Estimates for ideal, clean interfaces

Compound & Method & Remark & Work per unit area to separate the interface into two free surfaces [J/m2] \\
\hline
C2/c lanthanum niobate (110) on a Pnna bismuth niobate (110) substrate & ML-r²SCAN+rVV10 & - & 1.22 \\
P21/c lead sesquioxide (100) on a Pnma calcium hydride (011) substrate & ML-r²SCAN+rVV10 & - & 1.23 \\
P6/mmm TiB2(10-11) on Pnma GeSe(100) & ML-r²SCAN+rVV10 & this method failed a lab check: work of separation & 1.39 \\
Im-3m Fe(110) on Fm-3m Rb2TeCl6(110) & ML-r²SCAN+rVV10 & this method failed a lab check: work of separation & 1.55 \\
Fm-3m YSb(100) on R-3m Y2C(0001) & ML-r²SCAN+rVV10 & - & 1.7 \\
Pm-3m PrHg(100) on R-3m RbNdSe2(10-14) & ML-r²SCAN+rVV10 & this method failed a lab check: work of separation & 1.12 \\
Im-3m sodium(110) on a F-43m copper(I) iodide (100) substrate & ML-r²SCAN+rVV10 & this method failed a lab check: work of separation & 0.38 \\
R-3m Ti5Al2C3(0001) on a P63/mmc titanium(10-11) substrate & ML-r²SCAN+rVV10 & - & 4.24 \\
Pm-3m SrTl(100) on a P-3m1 dititanium oxide (01-11) substrate & ML-r²SCAN+rVV10 & - & 1.9 \\
Fm-3m PbTe(110) on Pnnm CaBr2(110) & ML-r²SCAN+rVV10 & - & 0.3 \\
Pm-3m Ca3BiN(100) on a Fm-3m strontium selenide (100) substrate & ML-r²SCAN+rVV10 & - & 0.71 \\
Pm-3n Nb3Sn(111) on Fm-3m PbF2(111) & ML-r²SCAN+rVV10 & this method failed a lab check: work of separation & 1.62 \\